Machine-learning estimates, not calculations

At the surrogate r2SCAN+rVV10 level, hexagonal cobalt(0001) on an orthorhombic barium metaniobate (001) substrate (remark: this method failed a lab check: work of separation) shows a work of separation of 1.55 J/m².
At the surrogate r2SCAN+rVV10 level, layered lithium niobite (0001) on a tetragonal Sr₄P₂O(001) substrate shows a work of separation of 1.33 J/m².
According to surrogate r2SCAN+rVV10, I4/mmm Sr3Ti2O7(001) on F-43m InAs(100) has a work of separation of 0.65 J/m².
At the surrogate r2SCAN+rVV10 level, cubic iridium(111) on a fcc copper(100) substrate shows a work of separation of 4.18 J/m².
At the surrogate r2SCAN+rVV10 level, cubic iridium(110) on a cubic sodium selenide (110) substrate (remark: this method failed a lab check: work of separation) shows a work of separation of 1.6 J/m².
At the surrogate r2SCAN+rVV10 level, orthorhombic iron carbide (010) on a tetragonal tungsten disilicide (110) substrate shows a work of separation of 4.31 J/m².
According to surrogate r2SCAN+rVV10, P2/c InTaO4(110) on Pnma YAlO3(100) has a work of separation of 1.6 J/m².
According to surrogate r2SCAN+rVV10, Td-TaIrTe₄(001) on a t-ZrO₂(101) substrate (remark: this method failed a lab check: work of separation) has a work of separation of 0.43 J/m².
According to surrogate r2SCAN+rVV10, Pm-3m Ni3Si(110) on P63/mmc MoSe2(0001) (remark: this method failed a lab check: work of separation) has a work of separation of 1.65 J/m².
According to surrogate r2SCAN+rVV10, P21/m MoTe2(001) on P63/mmc Nb2GaC(0001) has a work of separation of 2.11 J/m².
At the surrogate r2SCAN+rVV10 level, loellingite iron diarsenide (010) on a trigonal MgBe₂N₂(0001) substrate shows a work of separation of 0.58 J/m².
According to surrogate r2SCAN+rVV10, Be(0001) on MgF2(100) (rutile structure) (remark: this method failed a lab check: a work of adhesion's change between two substrates) has a work of separation of 0.26 J/m².
According to surrogate r2SCAN+rVV10, the Sn-ended zirconium tin carbide (0001)/indium(101) interface (remark: this method has passed no lab check, and failed one on pairs that react) has a work of separation of 1.42 J/m².
According to surrogate r2SCAN+rVV10, hexagonal tantalum disulfide (0001) on a tetragonal ditantalum silicide (101) substrate has a work of separation of 1.93 J/m².
At the surrogate r2SCAN+rVV10 level, rhombohedral molybdenum disulfide (0001) on a rhombohedral barium titanate (11-20) substrate shows a work of separation of 0.41 J/m².
According to surrogate r2SCAN+rVV10, orthorhombic palladium tetrafluoride (100) on a tetragonal La₂Pd₂O₅(110) substrate has a work of separation of 2.75 J/m².
According to surrogate r2SCAN+rVV10, cubic LaRh₂(100) on a cubic potassium magnesium fluoride (100) substrate (remark: this method failed a lab check: work of separation) has a work of separation of 0.87 J/m².
At the surrogate r2SCAN+rVV10 level, cubic ScPd₃(100) on a monoclinic molybdenum dioxide (010) substrate shows a work of separation of 2.38 J/m².
At the surrogate r2SCAN+rVV10 level, P63mc Ru7B3(10-10) on P-3m1 SiTe2(10-10) shows a work of separation of 2.68 J/m².
According to surrogate r2SCAN+rVV10, L12-ordered CuAu₃(100) on an anosovite-type tantalum(V) nitride (001) substrate (remark: this method failed a lab check: work of separation) has a work of separation of 1.67 J/m².
According to surrogate r2SCAN+rVV10, hexagonal Pt₂B(0001) on an orthorhombic silver(III) oxide (010) substrate (remark: this method failed a lab check: work of separation) has a work of separation of 3 J/m².
At the surrogate r2SCAN+rVV10 level, fcc copper(100) on a hexagonal YCu₅(0001) substrate shows a work of separation of 3.44 J/m².
According to surrogate r2SCAN+rVV10, full-Heusler Co₂FeAl(111) on a cubic LuMg(111) substrate has a work of separation of 3.68 J/m².
At the surrogate r2SCAN+rVV10 level, the molybdenum mononitride (0001)/scandium(0001) interface (remark: this method has passed no lab check, and failed one on pairs that react) shows a work of separation of 5.32 J/m².
At the surrogate r2SCAN+rVV10 level, CsCl-type ErMg(100) on a rhombohedral KPrO₂(10-14) substrate (remark: this method failed a lab check: work of separation) shows a work of separation of 1.27 J/m².
At the surrogate r2SCAN+rVV10 level, the titanium monoboride (210)/molybdenum(110) interface (remark: this method has passed no lab check, and failed one on pairs that react) shows a work of separation of 4.79 J/m².
At the surrogate r2SCAN+rVV10 level, face-centered cubic palladium(111) on a hexagonal iron monostannide (0001) substrate shows a work of separation of 4.27 J/m².
According to surrogate r2SCAN+rVV10, tetragonal Nb₅Ge₃(110) on a 3C-Ag(111) substrate has a work of separation of 2.55 J/m².
According to surrogate r2SCAN+rVV10, Fd-3m La2Hf2O7(110) on I4mm BaSrTi2O6(100) [perovskite (110)] has a work of separation of 0.78 J/m².
According to surrogate r2SCAN+rVV10, tetragonal barium orthoplumbate (112) on a rhombohedral indium monoselenide (0001) substrate has a work of separation of 0.28 J/m².
At the surrogate r2SCAN+rVV10 level, hexagonal Nb₄AlC₃(0001) on a CsCl-type YAg(100) substrate shows a work of separation of 2.98 J/m².
At the surrogate r2SCAN+rVV10 level, hexagonal yttrium disilicide (10-10) on an orthorhombic platinum silicide (011) substrate shows a work of separation of 1.81 J/m².